Within ML-r2SCAN, intermetallic Al4Sn4Bi (I4/mmm) is found to have an elastic stiffness constant C66 of 10.5 GPa.

barium rhodium iridium boride (Ba2RhIr4B4) (Fmmm) was studied in ML-r2SCAN, where its elastic stiffness constant C66 equals 79.9 GPa.

CaFe2NiH2F12 (Cc) was studied in ML-r2SCAN+U, where its elastic stiffness constant C66 equals 26.6 GPa.

Mg2FeAl (P4mm) was studied in ML-r2SCAN, where its elastic stiffness constant C66 equals 54.4 GPa.

Within ML-r2SCAN+U+rVV10, scandium vanadium oxide (ScV3O10) (P-4m2) is found to have an elastic stiffness constant C66 of 77.3 GPa.

Within ML-r2SCAN+U, FeCoP5O16 (P4/nmm) is found to have an elastic stiffness constant C66 of 40.4 GPa.

La2ZrNbAgAu2 (C2/m) was studied in ML-r2SCAN, where its elastic stiffness constant C66 equals 30.9 GPa.

Te2HgBiAs (Cmc2_1) was studied in ML-r2SCAN+rVV10, where its elastic stiffness constant C66 equals 16.4 GPa.

Y3Ru3Zn (Cmcm) was studied in ML-r2SCAN, where its elastic stiffness constant C66 equals 36.8 GPa.

Within ML-r2SCAN, ordered ZnSn0.5Ge0.5N2 (I-4) is found to have an elastic stiffness constant C66 of 116.6 GPa.

Within ML-r2SCAN, intermetallic Mn2PdSn (I-4m2) is found to have an elastic stiffness constant C66 of 60.3 GPa.

LaMgNbSi2Ni2Sn2 (P4/nmm) was studied in ML-r2SCAN, where its elastic stiffness constant C66 equals 62.6 GPa.